Learned estimates of DFT results for materials that may not exist:

We ran ML-DFT-r2SCAN on ordered Cd$_{0.5}$Zn$_{0.5}$S (I$\bar{4}$2d) and found that its binding energy E$_{pol}$ of a hole polaron is 46 meV.
We ran ML-r2SCAN+rVV10 and r2SCAN on Na8SiP4Se13 (C2) and found that its binding energy E$_{pol}$ of a hole polaron is 66 meV.
We ran ML-r2SCAN+rVV10 and r2SCAN on Cs$_2$DyZn$_2$GaO$_6$ (Cmcm) and found that its binding energy E$_{pol}$ of a hole polaron is 247 meV.
When K4BaV2S8 (I4/mcm) is calculated with ML-r2SCAN+rVV10 and r2SCAN, the binding energy E$_{pol}$ of a hole polaron is 88 meV.
When Al2SiS (I-42d) is calculated with ML-DFT-r2SCAN, the binding energy E$_{pol}$ of a hole polaron is 22.4 meV.
When ThSn$_2$O$_6$ (C2/c) is calculated with ML-DFT-r2SCAN, the binding energy E$_{pol}$ of a hole polaron is 325 meV.
We ran ML-DFT-r2SCAN on Li$_5$La$_2$Ag$_3$F$_{30}$ (Pm) and found that its binding energy E$_{pol}$ of a hole polaron is 300 meV.
When Al$_4$In$_2$Si$_3$Ag$_6$Se$_{18}$ (Cc) is calculated with ML-DFT-r2SCAN, the binding energy E$_{pol}$ of a hole polaron is 33 meV.